cubic NaCl (110) on rhombohedral RbSmO₂ (101̄4) by ML-r2SCAN+rVV10 (remark: this method failed a lab check) => work of separation 0.46 J/m²
bcc Cs (100) on hexagonal WC (101̄0), fit 4 by ML-r2SCAN+rVV10 (remark: this method failed a lab check) => work of separation 1.27 J/m²
rhombohedral KHoS₂ (101̄4) on trigonal Se (101̄0) by ML-r2SCAN+rVV10 (remark: this method failed a lab check) => work of separation 0.36 J/m²
bct In (110) on hexagonal BN (0001) by ML-r2SCAN+rVV10 (remark: this method failed a lab check) => work of separation 0.32 J/m²
hexagonal PdTe (101̄0) on TiO₂ (100) [P4₂/mnm] by ML-r2SCAN+rVV10 (remark: this method failed a lab check) => work of separation 0.27 J/m²
Pnma Sn2S3(001) on Pm-3m SrTiO3(100) by ML-r2SCAN+rVV10 (remark: this method failed a lab check) => work of separation 0.45 J/m²
cubic Ir (110) on CaF2-type NiSi₂ (111) by ML-r2SCAN+rVV10 (remark: this method failed a lab check) => work of separation 4.84 J/m²
orthorhombic SrZnO₂ (100) on monoclinic Lu₂WO₆ (100) by ML-r2SCAN+rVV10 (remark: this method failed a lab check) => work of separation 1.76 J/m²